According to ML-r2SCAN+rVV10, SiZrPOxNy glass (Si:Zr:P = 48:32:20, O:N = 53:47) (remark: a learned potential made the glass) has an energy of formation from the elements of -2.15 eV per atom.
According to ML-r2SCAN+rVV10, Ta0.41La0.31Ti0.28O2.05 glass (remark: a learned potential made the glass) has an energy of formation from the elements of -3.38 eV per atom.